Estimates from a network trained on simulations for materials that may not exist (not first-principles results).

Within ML-r2SCAN and r2SCAN+rVV10, Be5Cd5Te8S2 (P3m1) is found to have a static permittivity of 9.5.
Within ML-r2SCAN+U and PBEsol+U, Fe2 O5 P1 (No. 15) is found to have a static permittivity of 20.9.
Within ML-r2SCAN and r2SCAN+rVV10, Ag4 Ba4 Si2 Te9 (No. 55) is found to have a static permittivity of 15.0.
Within ML-r2SCAN and r2SCAN+rVV10, Be1 Ga1 P3 Si1 (No. 122) is found to have a static permittivity of 10.5.
Within ML-r2SCAN+U and HSE06, Ba1 Co2 F6 (No. 162) is found to have a static permittivity of 7.1.
Within ML-DFT (r2SCAN), Hg1 Mg1 Sb4 (No. 8) is found to have a static permittivity of 23.7.
Within ML-r2SCAN+U and HSE06, Ca1 Fe1 O5 V1 (No. 15) is found to have a static permittivity of 24.4.
F6 Pb1 Sr1 (No. 225) was studied in ML-DFT (r2SCAN), where its static permittivity equals 4.77.
Within ML-DFT (r2SCAN), CdCuSn2F12 (P21/m) is found to have a static permittivity of 6.27.
In2 La1 N18 Sm15 (No. 33) was studied in ML-DFT (r2SCAN), where its static permittivity equals 47.7.
Within ML-PBE0, Ba1 O3 Sr2 (No. 164) is found to have a static permittivity of 24.1.
Ba2 O20 Si8 Th1 (No. 5) was studied in ML-DFT (r2SCAN), where its static permittivity equals 8.0.
Cr1 Mn2 S3 (No. 169) was studied in ML-r2SCAN and r2SCAN+rVV10, where its static permittivity equals 10.7.
Within ML-r2SCAN+rVV10, S3 Sc2 Se1 Tl2 (No. 1) is found to have a static permittivity of 28.7.
Within ML-HSEsol, Cs1 Rb2 Te3 Y1 (No. 12) is found to have a static permittivity of 7.3.
Within ML-DFT (r2SCAN), Ca6 O13 Pd1 Sc4 (No. 2) is found to have a static permittivity of 18.9.